Rough figures, taken from calculations and perturbed at random

monoclinic HfO2 (P21/c), Al on Hf's site next to Ba on Hf's site by approximate DFT-HSE06 (remark: the host may rearrange around Al_Hf–Ba_Hf(0); the host may rearrange around Al_Hf–Ba_Hf(-1)) => transition level above valence band (0/-1) 0.76 eV
wurtzite AlN (P63mc), Hf on Al's site next to Zr on Al's site by approximate DFT-HSE06 => binding energy (positive if they attract) (Hf_Al(0) + Zr_Al(0) → Hf_Al–Zr_Al(0)) 1.16 eV
HfO4Zr (Pc), vacancy–magnesium complex (V_O–Mg_Hf), alloy in an ordered configuration by approximate DFT-HSE06 => binding energy (positive if they attract) (Mg_Hf(-2) + v_O(+2) → Mg_Hf–v_O(0)) 1.37 eV
α-Al2O3 (R-3c), C on O's site next to Zn on Al's site by approximate DFT-HSE06 => transition level above valence band (+2/+1) 3.1 eV
α-quartz SiO2 (P3221), Zr on Si's site next to interstitial Cu by approximate DFT-HSE06 => binding energy (positive if they attract) (Fermi level at mid-gap) 0.61 eV
4H-CSi, oxygen–magnesium complex (O_i–Mg_Si) by approximate DFT-HSE06 => transition level below conduction band (0/-1) 1.76 eV
wurtzite GaN, Cl_i diffusion, -1 charge state by approximate DFT-r2SCAN => migration barrier (within the (0 0 1) plane) 1.17 eV
monoclinic Ga2O3, nitrogen–fluorine complex (N_O–F_O) by approximate DFT-HSE06 => transition level above valence band (+1/0) 1.69 eV